Values estimated by a neural network for real and hypothetical materials (not first-principles results).

ML-DFT-r2SCAN gives the (0001) Cr3Ti3Ta4As2 surface [P-3m1] an electron work function of 3.93 eV.
ML-DD-RSH-CAM gives the Zn_Ga defect in Ga2SiS [I-42d] (remark: further charges may be stable) a trap level Et − Ev (0/1−) of 0.51 eV.
ML-DFT-r2SCAN predicts that AuNi6ZnAl5Sc [Fmmm] has an E_f of -0.53 eV atom⁻¹.
ML-r2SCAN+rVV10 predicts that KFrBr2 [R-3m] has an electron effective mass of 0.36 m0.
ML-r2SCAN+rVV10 predicts that the hexagonal Nb4AlC3(0001)/hexagonal BN(0001) interface, fit 2 (remark: this method failed a lab check) has a work of separation of 0.76 J/m2.
ML-r2SCAN+rVV10 predicts that a-In0.72Si0.18Al0.1Ox (remark: a learned potential made the glass) has a ρ of 5.77 g/cm3.
ML-DFT-HSE06 predicts that CaZn2Te3 [Cc] has an estimated energy gap of 2.55 eV.
ML-HSE06+SOC predicts that the ZnSe/Al0.3125Ga0.6875P heterojunction, pseudomorphic on In0.0625Al0.9375P(110) (remark: this method failed a lab check) has a conduction band discontinuity ΔEc (positive if higher in the second layer) of 0.05 eV.
an ML model of the study of a defect (r2SCAN, against HSE06's band edges) gives the H_i defect in Cu2SiTe3 [Cc] (remark: further charges may be stable) a defect formation energy (DFE) with EF at the center of the band gap, under defect-favoring growth conditions of 1.12 eV.
ML-r2SCAN+U gives Hf2MnO6 [Fddd] an E_f of -3.13 eV atom⁻¹.
ML-DFT-r2SCAN predicts that the (10-2) In6Se7 surface [P2_1/m] has a surface energy of 0.25 J/m2.
ML-DFT-r2SCAN gives Mn3Mg9Ba2Te12S16 [Cm] a r2SCAN electronic dielectric constant of 8.4.
ML-DFT-r2SCAN predicts that Sr3Cu8Zn3 [Immm] has an estimated energy gap of 0.00 eV.
ML-r2SCAN with hybrid band edges gives the amorphous Hf0.7Nb0.3O1.56N0.39/GaAs insulator-semiconductor interface (remark: a learned potential made the glass; this method failed a lab check) a conduction band discontinuity ΔEc (positive if higher in the insulator) of 0.85 eV.
ML-r2SCAN+rVV10 gives R3m BaTiO3(11-20) on Immm LiC(101) (remark: this method failed a lab check) a work of separation of 0.89 J/m2.
ML-r2SCAN+rVV10 gives the (100) surface of Cd4HgTe5 [I-4] a surface energy of 0.38 J/m2.
ML-DFT-HSE06 gives InScZnF6 [P312] an estimated energy gap of 4.95 eV.
ML-HSEsol gives PbK2S2 [P31m] an estimated energy gap of 2.26 eV.
ML-DFT-r2SCAN predicts that the (301) surface of K7O2Cl3 [I4/mmm] has a surface energy of 0.27 J/m2.
an ML model of a learned potential gives a-As–Te (36 at.% As and 64 at.% Te) a ρ of 5.50 g/cm3.
ML-DFT-r2SCAN gives a VB2/InAlAs2(001) Schottky contact an interfacial energy σ of 1.84 J/m2.
ML-DFT-r2SCAN predicts that the (011) surface of Ni4Co5 [C2/m] has an electron work function of 4.54 eV.
ML-DFT-r2SCAN gives CuSr [Pm-3m] a mean linear CTE at 300 K of 21.2 ppm/°C.
ML-HSE06+SOC predicts that the In0.1875Al0.125Ga0.6875As/InAs heterojunction, pseudomorphic on GaAs(001) (remark: this method failed a lab check) has a valence band discontinuity ΔEv (positive if higher in the first layer) of -0.33 eV.
ML-r2SCAN+rVV10 gives a-Ta0.47Zr0.45P0.08Ox (remark: a learned potential made the glass) a Young's modulus E of 102 GPa.
ML-DFT-r2SCAN predicts that Ag4Sc2Ca6Ge3 [P-6m2] has an E_f of -0.47 eV atom⁻¹.
ML-DFT-PBEsol predicts that Hf2ReZr5 [P-3m1] has an E_f of -0.01 eV atom⁻¹.
ML-r2SCAN+rVV10 predicts that the (010) Mn2BaSe3 surface [Cmcm] has an E_vac − E_VBM of 4.86 eV.
ML-DFT-r2SCAN gives LiAu3Sn4 [P4/mmm] a bare plasma frequency ωpl of 6.59 eV.
ML-DFT-r2SCAN gives the (103) MoVHf surface [Imma] an electron work function of 3.83 eV.
ML-r2SCAN on a learned potential's paths gives oxygen vacancy diffusion in BeB2O4 [R-3] (ion charge: -2, path: the easiest) a migration barrier of 1.87 eV.
ML-r2SCAN+rVV10 with HSE06 band edges gives a cubic TiN(100)/cubic BaSe(100) Schottky contact (remark: this method failed a lab check) a Schottky barrier Φn of 0.38 eV.